Surrogate-model predictions

A complex of lanthanum substituting for hafnium and selenium substituting for oxygen in polar orthorhombic HfO2 was studied in ML-predicted HSE06 (remark: shallow levels aren't counted), where its position of the +3/+1 level above the VBM equals 1.26 eV.